Machine-learning estimates, not calculations

| Formula | Functional | Remark | Result |
|---|---|---|---|
| I-43d Y2C3(100) on C2/m AlNbO4(001) | ML-estimated r2SCAN+rVV10 | this method failed a lab check: work of separation | work of interfacial separation 1.49 J/m^2 |
| Ta₅B₆(010) on MoC(101̄0) | ML-estimated r2SCAN+rVV10 | - | work of interfacial separation 5.41 J/m^2 |
| Fd-3m ZnGa2O4(110) on Fm-3m HfO2(110) | ML-estimated r2SCAN+rVV10 | - | work of interfacial separation 1.99 J/m^2 |
| Mo₂N(001) on CsCl(100) | ML-estimated r2SCAN+rVV10 | this method failed a lab check: work of separation | work of interfacial separation 0.66 J/m^2 |
| P63/mmc MnBi(10-10) on Pm-3m YbIn(110) | ML-estimated r2SCAN+rVV10 | - | work of interfacial separation 1.28 J/m^2 |
| Au(110) on Nb₂B₃(010) | ML-estimated r2SCAN+rVV10 | - | work of interfacial separation 3.51 J/m^2 |
| rhombohedral GeTe(112̄0) on Sr₂SnS₄(010) | ML-estimated r2SCAN+rVV10 | - | work of interfacial separation 0.46 J/m^2 |
| In(101) on Ba₂Nb₅O₉(001) | ML-estimated r2SCAN+rVV10 | - | work of interfacial separation 0.96 J/m^2 |
| Cu₂WS₄(001) on CuAlTe₂(001) | ML-estimated r2SCAN+rVV10 | - | work of interfacial separation 0.17 J/m^2 |
| Fe₃Al₂Si₄(010) on Cu(100) | ML-estimated r2SCAN+rVV10 | - | work of interfacial separation 3.16 J/m^2 |
| Au(111) on RuSe₂(100) | ML-estimated r2SCAN+rVV10 | this method failed a lab check: work of separation | work of interfacial separation 1.18 J/m^2 |
| ThSe₂(101) on BaTiSi₃O₉(0001) | ML-estimated r2SCAN+rVV10 | - | work of interfacial separation 1.15 J/m^2 |
| HfSi₂(010) on HfB₁₂(100) | ML-estimated r2SCAN+rVV10 | - | work of interfacial separation 4.3 J/m^2 |
| Ac(111) on Cu₃Ge(100) | ML-estimated r2SCAN+rVV10 | - | work of interfacial separation 2.47 J/m^2 |
| Cmcm Zr3AlN(001) on I4/mcm Ba3SiO5(110) | ML-estimated r2SCAN+rVV10 | this method failed a lab check: work of separation | work of interfacial separation 1.95 J/m^2 |
| Nb₃Te(100) on GdScO₃(100) | ML-estimated r2SCAN+rVV10 | this method failed a lab check: work of separation | work of interfacial separation 1.89 J/m^2 |
| P6/mmm TaB2(10-11) on P63/mmc Hf(10-11) | ML-estimated r2SCAN+rVV10 | - | work of interfacial separation 4.37 J/m^2 |
| Mo₂B(211) on Ag(100) | ML-estimated r2SCAN+rVV10 | - | work of interfacial separation 2.59 J/m^2 |
| RuAl(110) on ZnO(11−20) (wurtzite structure) | ML-estimated r2SCAN+rVV10 | this method failed a lab check: a work of adhesion's change between two substrates | work of separation (WoS) 1.79 J/m^2 |
| Pmn21 WTe2(001) on Cmcm TaB(010) | ML-estimated r2SCAN+rVV10 | - | work of interfacial separation 2.09 J/m^2 |
| ScSb(100) on Sr₂Nb₂O₇(010) | ML-estimated r2SCAN+rVV10 | this method failed a lab check: work of separation | work of interfacial separation 0.52 J/m^2 |
| Imm2 SrSi6N8(100) on Pnma Ca2Ge(100) | ML-estimated r2SCAN+rVV10 | - | work of interfacial separation 1.98 J/m^2 |
| CaCl₂(110) on KBiS₂(101̄4) | ML-estimated r2SCAN+rVV10 | - | work of interfacial separation 0.45 J/m^2 |
| Nb(110)/Mo₂B(101) interface | ML-estimated r2SCAN+rVV10 | this method has passed no lab check, and failed one on pairs that react | work of separation (WoS) 4.96 J/m^2 |
| Fm-3m Cu(100) on Fm-3m K2O(110) | ML-estimated r2SCAN+rVV10 | this method failed a lab check: work of separation | work of interfacial separation 0.91 J/m^2 |
| P63/mmc Os(0001) on I4/mcm Hf2Si(101) | ML-estimated r2SCAN+rVV10 | - | work of interfacial separation 4.53 J/m^2 |
| F-43m BN(111)B on F-43m AlSb(111)B | ML-estimated r2SCAN+rVV10 | - | work of interfacial separation 2.24 J/m^2 |
| ScGe(001) on YbIn(100) | ML-estimated r2SCAN+rVV10 | - | work of interfacial separation 1.89 J/m^2 |
| Nb₃Au(100) on SrCO₃(101) | ML-estimated r2SCAN+rVV10 | this method failed a lab check: work of separation | work of interfacial separation 1.36 J/m^2 |
| ZrSiSe(001) on MgNb₂O₆(110) | ML-estimated r2SCAN+rVV10 | this method failed a lab check: work of separation | work of interfacial separation 0.37 J/m^2 |
| Pm-3n Mo3Ga(110) on I4/mcm W5Si3(110) | ML-estimated r2SCAN+rVV10 | - | work of interfacial separation 5.35 J/m^2 |
| PtSn(101̄1) on Co₂AlSi₂(0001) | ML-estimated r2SCAN+rVV10 | - | work of interfacial separation 2.74 J/m^2 |